Learned estimates of DFT results for materials that may not exist (not first-principles results):

Within ML-DFT-r2SCAN, LaAg$_{5}$F$_{8}$ (space group I$\bar{4}$m2) is found to have an effective mass of holes in the a–b plane of 6 m_e.

Within ML-DFT-r2SCAN, KBiPd$_{2}$O$_{4}$ (space group P4/nmm) is found to have an electronic contribution to the polarizability of 20 Å³ per formula unit.